* a-Ge₁₁Si₁₃Sb₄₅S₃₁: ML-r2SCAN+rVV10 (remark: a learned potential made the glass) density 4.35 g/cm³
* amorphous Al71C29 at 2.389 g/cm³: ML-r2SCAN (remark: a learned potential made the glass) static dielectric constant 15.9
* Fe3(OH)9·H2O in R3, (0001) surface: ML-r2SCAN+U ionization potential 5.34 eV
* a-(TeO₂)₀.₅₅(ZrO₂)₀.₄₅: ML-r2SCAN (remark: a learned potential made the glass) static dielectric constant 18.4
* Ta₂Se₉ in C2/c, neutral vacant Ta site, Ta-rich limit: ML-r2SCAN+rVV10 formation energy 4.80 eV
* LiPr(WO4)2 in P212121, at 300 K: ML-r2SCAN isotopically pure lattice thermal conductivity 1.86 W/(m K)
* Ca₄Sb₂O₉ in P1: ML-HSE06 predicted band gap 4.45 eV
* largely disordered Al₃Lu–amorphous zirconia interface: ML-r2SCAN (remark: a learned potential made the glass) unrelaxed work of separation 2.86 J/m²
* TlTmSe₂ in R3̄m, (0001) face: ML-r2SCAN+rVV10 (remark: 4f levels left out) ionization potential 4.11 eV
* TaIn2AgS6 in P-4m2: ML-r2SCAN+rVV10 hole mass 1.40 m_e
* LaGa₂/silicon(110): ML-r2SCAN interface energy 0.68 J/m²
* MgCdSn2P4 in I-4, (103) surface, from the bulk band edges: ML-HSE06 ionization potential 5.68 eV
* K2GeSe3 in P-1: ML-r2SCAN and r2SCAN+rVV10 static dielectric constant 7.3
* potassium iodide (100) on top of SrZn₂P₂(0001): ML-r2SCAN+rVV10 with HSE06 band edges valence offset (film less substrate) -1.94 eV
* crystalline iron monocarbide–amorphous hafnium oxide interface: ML-r2SCAN (remark: a learned potential made the glass) unrelaxed work of separation 1.51 J/m²
* GaAs₁₋ₓSbₓ (x = 0.5)/In₀.₁₈₇₅Al₀.₆₂₅Ga₀.₁₈₇₅As₀.₃₇₅Sb₀.₆₂₅ heterojunction on InP(001): ML-HSE06 with spin–orbit coupling (remark: this method failed a lab check) electron barrier from the first layer into the second 0.51 eV
* a-(B₂O₃)₀.₄₀₃(Na₂O)₀.₂₇₇(SiO₂)₀.₂₅₂(BaO)₀.₀₆₇: ML-r2SCAN (remark: a learned potential made the glass) static dielectric constant 5.67
* MgSe in Fm3̄m, Fe at the Mg position: an ML model of the study of a defect (r2SCAN, against HSE06's band edges, with one trapped carrier's self-interaction removed) (remark: further charges may be stable) defect's formation energy in mid-gap, under the growth that favours it 0.58 eV
* a-(BaO)₀.₆₄(SrO)₀.₂₀₃(ZnO)₀.₁₄₂(Al₂O₃)₀.₀₁₅: ML-r2SCAN+rVV10 (remark: a learned potential made the glass) Young's modulus 42.9 GPa
* ZnS₁₋ₓTeₓ (x = 0.75)/InₓGa₁₋ₓAs (x = 0.0625) heterojunction on AlP₀.₅Sb₀.₅(110): ML-HSE06 with spin–orbit coupling (remark: this method failed a lab check) electron barrier from the first layer into the second -0.86 eV
* Ti₅VGa₁₂Ag in P4mm: ML-r2SCAN predicted band gap 0.00 eV
* Cu₂OF₂ in C2/m: ML-r2SCAN+rVV10 predicted band gap 1.02 eV
* Sr4Nb2AgAs5 in P-62m: ML-r2SCAN bulk modulus 58 GPa
* Ca₃MgIn₆Au in Fddd: ML-r2SCAN bulk modulus 46.5 GPa
* Ba₂YMoO₆ in P1̄, neutral vacant O site, O-rich limit: ML-r2SCAN+U formation energy 5.09 eV
* Ti2NbNi6H15 in P-3m1, (10-12) surface: ML-PBEsol work function 4.55 eV
* Rb₂AgPt₂ in Cmce: ML-r2SCAN+rVV10 formation energy -0.05 eV per atom
* CuAu(101) coating on aluminum nitride (101̄0): ML-r2SCAN+rVV10 with HSE06 band edges electron barrier 3.32 eV
* Fm-3m BaS(100) on P3121 Te(10-10): ML-r2SCAN+rVV10 (remark: this method failed a lab check) work of separation 0.36 J/m²
* EuInGe2O7 in C2, at 300 K: ML-r2SCAN isotopically pure lattice thermal conductivity 3.5 W/(m K)
* CuZnWO₄ in Imma: ML-r2SCAN predicted band gap 0.10 eV
* trigonal lanthanum oxide (0001) covered by Pd₄Se(001), coincidence cell 3: ML-r2SCAN+rVV10 with HSE06 band edges (remark: this method failed a lab check) electron barrier 2.75 eV